Si2Ge3Te4As6 in Pnma by ML-r²SCAN+rVV10 => effective hole mass 0.7 m₀